Estimated by a model fitted to DFT

Q: What does ML-estimated r2SCAN+rVV10 give for a film of hexagonal Tm(0001) on orthorhombic W2C(101)?
A: The work of separation per unit area is 4.3 J/m².

Q: What does ML-estimated r2SCAN+rVV10 give for P41212 Ti5Si4(100) on Pm-3n Mo3Si(111)?
A: The work of separation per unit area is 4.81 J/m².